Ca4SbAs2 in R3m, #160 was studied in ML-r²SCAN+rVV10, where its imaginary part of the interband dielectric function at 0.5 eV equals 23.

Within ML-r²SCAN+rVV10 and r²SCAN, K2SeS2O6 in P21/c is found to have a polaron mass for holes of 18 m_0.